Pt$_3$In/amorphous HfSiO$_4$, with 2 interfacial O atoms per nm² by ML-r2SCAN (remark: a learned potential made the glass; this method failed a lab check) → effective work function 5.55 eV
Fe$_3$Au/amorphous Al$_2$O$_3$ by ML-r2SCAN (remark: a learned potential made the glass; this method failed a lab check) → effective work function 4.58 eV
Pd$_3$Y/amorphous HfO$_2$ by ML-r2SCAN (remark: a learned potential made the glass; this method failed a lab check) → effective work function 4.15 eV
crystalline NbAlN$_2$/amorphous ZrO$_2$ by ML-r2SCAN (remark: a learned potential made the glass; this method failed a lab check) → effective work function 3.84 eV
crystalline MoZn on amorphous Al2O3 by ML-r2SCAN (remark: a learned potential made the glass; this method failed a lab check) → effective work function 4.16 eV
crystalline HfNb on amorphous ZrO2 by ML-r2SCAN (remark: a learned potential made the glass; this method failed a lab check) → effective work function 3.62 eV
Mg3Ba on amorphous SiO2 by ML-r2SCAN (remark: a learned potential made the glass; this method failed a lab check) → effective work function 2.90 eV
crystalline Ta$_3$Al/amorphous Al$_2$O$_3$, with 7 interfacial O atoms per nm² by ML-r2SCAN (remark: a learned potential made the glass; this method failed a lab check) → effective work function 3.91 eV
largely disordered VSc/amorphous Al$_2$O$_3$ by ML-r2SCAN (remark: a learned potential made the glass; this method failed a lab check) → effective work function 3.32 eV
FeW/amorphous ZrO$_2$, with 7 interfacial O atoms per nm² by ML-r2SCAN (remark: a learned potential made the glass; this method failed a lab check) → effective work function 4.56 eV
crystalline RuHf/amorphous ZrO$_2$, with 7 interfacial O atoms per nm² by ML-r2SCAN (remark: a learned potential made the glass; this method failed a lab check) → effective work function 3.78 eV
crystalline TaTiN$_2$/amorphous HfO$_2$, with 2 interfacial O atoms per nm² by ML-r2SCAN (remark: a learned potential made the glass; this method failed a lab check) → effective work function 4.17 eV